Estimates, from a fitted model

The room-temperature ML-estimated thermal conductivity λ in MgSiTe3 is 1.19 W m⁻¹ K⁻¹. The ML-estimated high-frequency dielectric constant of Li2C4HgN4 equals 2.50.